These calculated values have been blurred a little, so none is exact.

For substitutional S on Ge or Si sites at the Si₀.₅Ge₀.₅/Si(110) interface (areal density 1.19 × 10¹⁴ cm⁻²) (remark: the alloy is an ordered stand-in), approximate HSE06 hybrid DFT gives the segregation energy (from the interior of Si) as -0.1 eV.
System: Si substituting for Al or In at the In₀.₅Al₀.₅As/InP(001) interface (areal density 1.43 × 10¹⁴ cm⁻²); functional: approximate r2SCAN meta-GGA; segregation energy (from the interior of In0.5Al0.5As): -0.3 eV.
For a system consisting of an interfacial B_Ge or B_Si defect in the Ge/Si(110) heterostructure (areal density 0.8 × 10¹⁴ cm⁻²), the approximate r2SCAN meta-GGA segregation energy (from the interior of Ge) is about 0.1 eV.
The segregation energy (from the interior of Si) that approximate HSE06 hybrid DFT assigns to B_Si at the GaP/Si(001) heterointerface (areal density 1.69 × 10¹⁴ cm⁻²) is about -0.2 eV.
For the segregation energy (from the interior of Si0.75Ge0.25) of the Si/Si₀.₇₅Ge₀.₂₅(001) heterostructure with Pb replacing an interfacial Ge or Si atom (areal density 0.83 × 10¹⁴ cm⁻²) (remark: the alloy is an ordered stand-in), approximate r2SCAN meta-GGA yields about 0.0 eV.
Approximate r2SCAN meta-GGA predicts the segregation energy (from the interior of Al0.25Ga0.75N) for Fe substituting for Al or Ga at the Al₀.₂₅Ga₀.₇₅N/GaN(0001) interface (areal density 2.85 × 10¹⁴ cm⁻²) to be 0.0 eV.
Going by approximate HSE06 hybrid DFT, the segregation energy (from the interior of AlN) for carbon substituted for nitrogen at the interface of AlN grown on GaN(0001) (areal density 2.85 × 10¹⁴ cm⁻²) should be -0.95 eV.
The predicted segregation energy (from the interior of AlAs) for the AlAs/GaAs(001) heterojunction with an interfacial F interstitial (areal density 1.56 × 10¹⁴ cm⁻²), using approximate r2SCAN meta-GGA, is about -0.12 eV.
For substitutional In on Ge or Si sites at the Si₀.₅Ge₀.₅/Si(001) interface (areal density 0.84 × 10¹⁴ cm⁻²) (remark: the alloy is an ordered stand-in), we find the approximate r2SCAN meta-GGA segregation energy (from the interior of Si0.5Ge0.5) to be 0.11 eV.
